formula & symmetry & system & theory & E$_{vac}$ − E$_{VBM}$ [eV] \\
\hline
(11$\bar{2}$0)-oriented rhombohedral Ni1 O3 Si1 surface & R$\bar{3}$, #148 & from the bulk band edges & ML-r2SCAN & 7.74 \\